Ta2MoP4Ru3 (P-3m1, trigonal) by ML-r2SCAN => resistivity times mean free path along worst axis 21.9 ×10⁻¹⁶ Ω m²
Ta5Te8 (R-3m, rhombohedral) by ML-r2SCAN => resistivity times mean free path along worst axis 84 ×10⁻¹⁶ Ω m²
Sc11Pd4Ga9 (C2/m, monoclinic) by ML-r2SCAN => resistivity times mean free path along worst axis 56 ×10⁻¹⁶ Ω m²
RuBe3 (P63/mmc) by ML-r2SCAN => resistivity times mean free path along worst axis 16.4 ×10⁻¹⁶ Ω m²
ScCo2Si2 (I4/mmm) by ML-r2SCAN => resistivity times mean free path along worst axis 17.9 ×10⁻¹⁶ Ω m²
Y6Al2O (P21/c, monoclinic) by ML-r2SCAN => resistivity times mean free path along worst axis 64 ×10⁻¹⁶ Ω m²
Zr2V3Si4 (P21/c) by ML-r2SCAN => resistivity times mean free path along worst axis 23.7 ×10⁻¹⁶ Ω m²
CaCu3Ga2 (Cmmm, orthorhombic) by ML-r2SCAN => resistivity times mean free path along worst axis 13.0 ×10⁻¹⁶ Ω m²
Pd8Fe2Sn (Immm) by ML-r2SCAN => resistivity times mean free path along worst axis 20.6 ×10⁻¹⁶ Ω m²
TaNb4B6 (Cmmm, orthorhombic) by ML-r2SCAN => resistivity times mean free path along worst axis 15.5 ×10⁻¹⁶ Ω m²
Ni3ZnGa4 (P4/mmm, tetragonal) by ML-r2SCAN => resistivity times mean free path along worst axis 13.5 ×10⁻¹⁶ Ω m²
Ga6Zn5Sn (Immm, orthorhombic) by ML-r2SCAN => resistivity times mean free path along worst axis 9.7 ×10⁻¹⁶ Ω m²
Sc6SbTe2AsSe2 (P2/m, monoclinic) by ML-r2SCAN => resistivity times mean free path along worst axis 35.9 ×10⁻¹⁶ Ω m²
Hf3Cu2Mg4 (C2/m, monoclinic) by ML-r2SCAN => resistivity times mean free path along worst axis 27.0 ×10⁻¹⁶ Ω m²
Ge2GaS (Cmcm, orthorhombic) by ML-r2SCAN => resistivity times mean free path along worst axis 188 ×10⁻¹⁶ Ω m²
Mn4RuAl5 (P4/mmm, tetragonal) by ML-r2SCAN => resistivity times mean free path along worst axis 28.5 ×10⁻¹⁶ Ω m²